Machine-learning estimates, not calculations

Calculations on one K atom in an interstitial position directly beside the Li-on-Al substitution in α-Al2O3 with ML-predicted HSE06 yield a pair binding energy (Li_Al(0) + K_i(+1) → Li_Al–K_i(+1)) of 1 eV.